# Learned estimates of DFT results for possibly hypothetical materials (not simulated directly)

orthorhombic KLiSO4 (potassium lithium sulfate) (Pna21), (120) face / ML-r²SCAN / surface energy γ 0.39 J/m2
monoclinic Ba3Ca3FeBiO2 (P21) / ML-r²SCAN and r²SCAN+rVV10 / static dielectric constant ε_0 20.9
F-43m GaP(100) on I41/a AgTcO4(001) / ML-r²SCAN+rVV10 with HSE06 band edges / valence-band edge of GaP above that of AgTcO4 2.06 eV
(210)-oriented orthorhombic Ba7GeP6 surface (Pbcn), from the bulk band edges / ML-HSE06 / valence band maximum below the vacuum level 2.90 eV
AsScO3 (R3c) / ML-r²SCAN (remark: without LO-TO splitting) / highest-frequency Γ mode without LO–TO splitting 773 cm-1
Mg2La deposited on SiGe (110) / ML-r²SCAN with HSE06 band edges (remark: this method failed a lab check) / barrier height Φ_Bn 0.63 eV
(112)-oriented tetragonal VGa3 surface (I4/mmm) / ML-r²SCAN / ΔE_C* (r2SCAN) 2.35 eV
Be5Au deposited on CdSe (10-10) / ML-r²SCAN / interfacial energy per unit area (γ_int) 0.54 J/m2
Ag (111)/PbWO4 (101) stack / ML-r²SCAN+rVV10 with HSE06 band edges / barrier height Φ_Bn 1.95 eV
amorphous Ti48Al44Ag8 oxide / ML-r²SCAN+rVV10 (remark: a learned potential made the glass) / Young's modulus E 133 GPa
Ca4Mg3ZnC8O24 (P-1), (001) surface / ML-r²SCAN / valence band maximum below the vacuum level 6.81 eV
cubic C (111) grown on BaS3 (101) / ML-r²SCAN+rVV10 (remark: this method failed a lab check) / ideal work of separation 1.84 J/m2